A fitted model's guesses

compound & space group & case & method & remark & result \\
\hline
HgZnTe (Hg content 62.5%)/Al$_{0.8125}$Ga$_{0.1875}$As$_{0.625}$Sb$_{0.375}$ (substrate: InP(001)) & - & - & ML-HSE06 + SOC & this method failed a lab check & electron barrier from the first layer into the second 0.66 eV \\
MgF$_{2}$(101) (rutile type)–Al(111) interface & - & - & ML-r2SCAN+rVV10 with HSE06 band edges & - & electron barrier 2.48 eV \\
Mg$_{3}$Rh$_{4}$B$_{2}$ & P1, #1 & - & ML-DFT (r2SCAN) & - & formation energy -0.52 eV/atom \\
Li$_{2}$Pt$_{8}$Co$_{5}$ & P2/m, #10 & - & ML-DFT (r2SCAN) & - & bulk modulus 190 GPa \\
Cs2MgI3Br & Immm & - & ML-r2SCAN+rVV10 & - & mean electron effective mass 0.39 m_e \\
Cd$_{2}$SeS & P-4m2, #115 & Fe$_\text{Cd}$ & ML-hybrid DFT (HSE06) & further charges may be stable & transition level above valence band (+1/0) 0.56 eV \\
IrTe$_{2}$/ML InSe junction & - & - & ML-r2SCAN+rVV10 with HSE06 band edges & this method failed a lab check & electron barrier 0.84 eV \\
SiAlBO$_{x}$N$_{y}$ glass (Si:Al:B = 58:26:16, O:N = 46:54) & - & - & ML-r2SCAN+rVV10 & a learned potential made the glass & Young's modulus 164 GPa \\
TaYAlMgO$_{x}$N$_{y}$ glass (Ta:Y:Al:Mg = 81:8:7:4, O:N = 80:20) & - & - & ML-r2SCAN+rVV10 & a learned potential made the glass & formation energy -2.75 eV/atom \\
amorphous Al63Sb37 oxynitride with 34% N & - & - & ML-DFT (r2SCAN) & a learned potential made the glass & formation energy -1.93 eV/atom \\
Si$_{0.63}$Al$_{0.32}$B$_{0.05}$O$_{1.815}$ glass & - & - & ML-r2SCAN+rVV10 & a learned potential made the glass & Young's modulus 75 GPa \\
Al$_{7}$O$_{2}$ & P-3m1, #164 & - & ML-DFT (r2SCAN) & - & phonon-limited resistivity at 300 K 11.8 μΩ cm \\
Ag$_{2}$Bi(IO$_{3}$)$_{5}$ & Aem2, #39 & - & ML-DFT (r2SCAN) & - & mean electron effective mass 1.78 m_e \\
Si$_{0.79}$Sc$_{0.16}$Y$_{0.05}$O$_{1.895}$ glass & - & - & ML-hybrid DFT (HSE06) & a learned potential made the glass & estimated gap with tail states 5.85 eV \\
MgCO$_{3}$(10−14) (calcite type)–Cd(0001) interface & - & - & ML-r2SCAN+rVV10 with HSE06 band edges & - & electron barrier 2.33 eV \\
(0001) Mg$_{2}$MnZn$_{4}$Ga$_{2}$Pt$_{9}$ surface & R-3m, #166 & - & ML-RPBE & - & adsorption energy of N by RPBE 1.38 eV \\
strontium trisulfide & P-42$_{1}$m, #113 & H$_\text{i}$ & ML-r2SCAN with HSE06 band edges & further charges may be stable & transition level above valence band (+1/0) 0.98 eV \\
(0001) Y$_{2}$OsIr$_{3}$ surface & R-3m, #166 & - & ML-RPBE & - & adsorption energy of N by RPBE -1.01 eV \\
Mn$_{3}$CdSe$_{2}$S$_{2}$ & P-1, #2 & - & ML-r2SCAN and r2SCAN+rVV10 & - & electronic permittivity 6.44 \\
Zr$_{5}$Sc$_{9}$Sb$_{10}$Pd$_{6}$C$_{10}$ & P3m1, #156 & - & ML-hybrid DFT (HSE06) & - & estimated band gap 0.00 eV \\
Al$_{0.52}$Si$_{0.34}$Hf$_{0.14}$O$_{1.74}$ glass & - & - & ML-r2SCAN with HSE06's shift & a learned potential made the glass; this method failed a lab check & estimated Tauc gap 6.16 eV \\
CoSi$_{2}$(111)/ML SnO junction & - & - & ML-r2SCAN+rVV10 with HSE06 band edges & this method failed a lab check & electron barrier 1.58 eV \\
Ti$_{3}$NbPb$_{2}$C$_{2}$ & P3m1, #156 & - & ML-DFT (r2SCAN) & - & phonon-limited resistivity at 300 K 19.6 μΩ cm \\
MgZnTe2 & I-42d & neutral Te vacancy, Te-rich & ML-r2SCANh & - & formation energy 3.73 eV \\